Within ML-HSE06 with spin-orbit coupling where it matters, averaged at 300 K, over all directions, orthorhombic AgCuIn2S8Sn2 (space group Imm2) is found to have an average hole effective mass (HSE06) of 1.26 m_e.
Ca3Cd4At3O2F7 (space group P4/nmm) was studied in ML-r2SCAN+rVV10, where its hole effective mass equals 0.88 m_e.
Ag2HgSiTe2Se2 (space group Fmm2) was studied in ML-HSE06 + SOC, where its hole effective mass equals 0.47 m_e.
Within ML-DFT-r2SCAN, tetragonal Mg2O8SrV2 (space group I41cd) is found to have a hole effective mass of 8.2 m_e.
Mg2VO4 (space group C2/m) was studied in ML-r2SCAN+U, where its hole effective mass equals 4.2 m_e.
Within ML-r2SCAN+rVV10, triclinic CdCl12In2Zn3 (space group P-1) is found to have a hole effective mass of 6.2 m_e.
Within ML-r2SCAN+U, triclinic AsO24P6Ti5 (space group P1) is found to have a hole effective mass of 28.6 m_e.
Within ML-r2SCAN+rVV10, monoclinic Fr4I13OsPr6 (space group C2/m) is found to have a hole effective mass of 2.95 m_e.
Within ML-DFT-r2SCAN, monoclinic GaInK2Sn4 (space group P21) is found to have a hole effective mass of 0.36 m_e.
monoclinic Ge3P14Se6W3 (space group Cm) was studied in ML-r2SCAN+rVV10, where its hole effective mass equals 1.13 m_e.
cubic Na3SbTe3 (space group P213) was studied in ML-DFT-r2SCAN, where its hole effective mass equals 2.98 m_e.
monoclinic CsHO10P3Tl (space group C2) was studied in ML-r2SCAN+U, where its hole effective mass equals 7.7 m_e.
Within ML-r2SCAN+rVV10, monoclinic C14H18Br2N2Sb (space group P21/c) is found to have a hole effective mass of 5.0 m_e.
triclinic NiO8S2Sr (space group P1) was studied in ML-r2SCAN+U, without spin-orbit coupling, averaged at 300 K, over all directions, where its average hole effective mass equals 10.0 m_e.
rhombohedral Bi3Np2O30PuY13 (space group R3) was studied in ML-DFT-r2SCAN, where its hole effective mass equals 31.8 m_e.
Within ML-r2SCAN+rVV10, monoclinic ClIO4Pu2Sn (space group P21/c) is found to have a hole effective mass of 9.7 m_e.
orthorhombic Na4O6Rb4Zr (space group Pmmn) was studied in ML-DFT-r2SCAN, where its hole effective mass equals 7.1 m_e.
orthorhombic O6Sr2TiV (space group Cmme) was studied in ML-r2SCAN+U, where its hole effective mass equals 4.0 m_e.
rhombohedral CuGa2N9Si3Zr2 (space group R3m) was studied in ML-DFT-r2SCAN, where its hole effective mass equals 1.78 m_e.
Within ML-r2SCAN+rVV10, tetragonal Li2ScSe4Tl (space group I-4) is found to have a hole effective mass of 1.51 m_e.
Within ML-r2SCAN+U, rhombohedral CrF6V (space group R-3) is found to have a hole effective mass of 12.0 m_e.
monoclinic F6In2Si (space group Cm) was studied in ML-DFT-r2SCAN, where its hole effective mass equals 1.61 m_e.
CsCu2AuS2 (space group C2/m) was studied in ML-r2SCAN+rVV10, where its hole effective mass equals 0.64 m_e.
orthorhombic AlNd3O6 (space group Cmc21) was studied in ML-DFT-r2SCAN, where its hole effective mass equals 2.59 m_e.